Estimated by a model fitted to DFT

## baddeleyite-type HfO2, vanadium at an interstitial site paired with an O monovacancy
ML-predicted HSE06 hybrid DFT results
binding energy (positive if they attract) (between neutral defects): 1.31 eV